Estimates, from a fitted model

Columns: ML-estimated enthalpy of formation ΔH_f [eV/atom]; ML-estimated thermal conductivity κ [W/(m K)]; ML-estimated Young modulus [gigapascals]
MoNa3N3 | -0.47 4.07 68
R-3m Ca2NCl | -1.81 4.78 106
Ga3Yb | -0.47 29.9 102
Mn3Al2Ge3O12 | -2.44 3.92 208
Ag2MgCl2O | -1.31 0.71 38.6
Zn2Br6 | -0.92 1.15 15.4
BiO | -1.03 17.1 76
Re2SrO8 | -2.04 1.96 42.0
K2Hg4I2O5F10 | -1.50 0.491 32.5
Na3H8I3O4 | -1.15 1.09 17.1
CuRbSe2 | -0.67 0.91 26.1
CdN2 | 0.29 6.4 74
Li2Zr3OF12 | -3.85 2.33 96
Ir2Au | 0.22 52 270
Mg3Eu2O6 | -3.19 5.7 198
Zr2Gd3K7Cs6F30 | -3.61 0.87 38.3
Te3Ru2O11 | -1.09 3.05 92
MgF5 | -1.90 3.35 42.4
Rh2CdV | -0.29 21.3 183
Pnma PrCoS3 | -1.44 1.81 106
Co2S3 | -0.53 7.7 151
AgYO2 | -2.53 6.7 92
Bi10Sn6Te21 | -0.27 0.69 47.4
Li2B4SeS10 | -0.60 2.84 32.3